Source of all values: a machine-learned model estimating the named method's output, not calculations or measurements. Some random noise has been added.

The estimated HSE06 functional places the neutral complex binding energy for ZnSe (F-43m) containing Cr at an interstitial site and one Ta atom in an interstitial position as nearest neighbours at 2.5 eV.
If you need the binding energy (neutral pair relative to its separate neutral parts, positive if bound) for the nearest-neighbour pair of an interstitial Sc atom and substitutional Te on the O site in Sc2O3 (Ia-3), estimated HSE06 gives 0.0 eV.
System: the Au(111)/C40-type TaSi2(11-21) boundary decorated with C at a coverage of 0.38 ML (remark: not checked against measurements); functional: estimated r2SCAN; relaxed separation energy per unit area: 1.4 J/m².
In the case of an interstitial Cu atom at the Tl/Si(001) interface (remark: an idealized interface), the bulk-to-interface transfer energy (dopant energy at the best interface site minus that in the semiconductor) from estimated r2SCAN is -1.37 eV.
The predicted interstitial-to-cluster binding energy for a vacant site bordered by four Sn in substitutional positions in silicon after capturing one Cr atom in an interstitial position (remark: all defects neutral), using estimated HSE06, is 1.3 eV.
Estimated r2SCAN minimum segregation energy (interface minus semiconductor interior, at the most favourable site) for the Os (hcp)/Si(111) interface with Li at an interstitial site (remark: an idealized interface): about -0.4 eV.
The estimated HSE06 number for the defect-defect binding energy of interstitial Ru paired with N substituting for C at nearest-neighbour distance in 3C-SiC (remark: all defects neutral) is about 1.0 eV.
Applied to an interface between EuSi2 and Si(110) containing the Cr interstitial (remark: an idealized interface), estimated r2SCAN gives the segregation energy (best interface site versus semiconductor bulk, negative values favour pile-up) as -2.6 eV.
If estimated r2SCAN is used for B at an interstitial site where ScRh3 meets Si(110) (remark: an idealized interface), the resulting segregation energy is -3.22 eV.
As for Bi(0001)/NiSi(210) (MnP structure) with N impurities at 2.9e14 cm⁻² between film and substrate (remark: this method has passed no lab check, and failed one on pairs that react), the interfacial work of separation (both surfaces relaxed, impurity retained by the one that binds it more strongly) with estimated r2SCAN+rVV10 comes out at 1.10 J/m2.
Property: interfacial work of separation (both surfaces relaxed, impurity retained by the one that binds it more strongly); system: Ru(0001) in contact with MoN(10-10) (δ-MoN structure) across an interface containing C at a coverage of 0.73 ML (remark: this method has passed no lab check, and failed one on pairs that react); estimated r2SCAN+rVV10 value: about 3.2 J/m².
Note that the estimated HSE06 pairing energy (isolated neutral defects minus neutral pair, positive if bound) for the nearest-neighbour configuration of the Al monovacancy and one Ga atom in place of a host La atom in rhombohedral LaAlO3 is 1.3 eV.
The relaxed separation energy per unit area that estimated r2SCAN assigns to NiAl(110)/Ti-ended aluminium diboride-type TiB2(0001) with C at a dose of 8.0e14 cm^-2 between film and substrate (remark: not checked against measurements) is about 3.8 J/m².
